Estimates, from a fitted model

# ML-estimated Young modulus [GPa]; ML-estimated thermal conductivity [W/(m K)]
Ti₃S₃N₂ = 128 6.5
Se₀.₇Fe₀.₃ = 177 3.82
Fe₄Pd₁₂Mg₅Tm₅B₆ = 146 14.1
RuKSb = 43.0 4.70
Ge₁.₁₇Fe₂.₈₃N₀.₈₆ = 202 7.3
Zr₀.₉₈Hf₀.₀₂B₂ = 519 120
Ca₀.₄₆Na₀.₅₄Fe₂As₂ = 85 2.48
Ta₀.₇Nb₀.₃C₀.₉₉₄ = 503 48.3
SrTaTiNbVC5 = 330 13.9
NbSi = 296 28.8
Mn0.9Cr0.1Zn13 = 107 33.2
Pt₅.₂₁Co₀.₇₉ = 221 46.8
Mn0.98Fe0.02CoGe = 157 5.8
Ta₀.₃₃Fe₀.₂₀₁W₀.₁₃₄Si₀.₃₃₅ = 332 7.0
Ta0.05Fe0.95 = 215 25.8
CrRuNi = 302 31.6
BiPbS₂Cl = 47.5 0.63
Ti₀.₆₆Ta₀.₃₃V₀.₀₀₂₅Mo₀.₀₀₇₅C = 508 28.0
H₈Mg₂N₂O₁₂S₃ (P2₁3) = 60 1.53
AlFe₂C = 243 17.9
VGe₂ = 252 10.2
Fe₀.₉Ni₀.₁ = 182 54
Al₂.₉₂₈₅Ni₁.₇₉₉₅Mg₀.₂₅Fe₀.₀₂₂ = 203 38.0
Zn₃Tm₃N₅ = 210 4.71
Al₁.₄Ag₂.₆ (Pm-3m) = 99 109
SrMn₂BAs₃ = 73 2.98
B4.28C0.66Si0.048Ga0.012 = 337 47.3
Ti₀.₉₅Nb₀.₀₅B₁.₉₇ = 571 98
AlTi₃N₂ = 299 11.6
Fe₃AlN = 327 12.7
Lu₂Y₂Er₂Si₆O₂₁ = 177 4.06
Ge4MoS2 = 126 3.17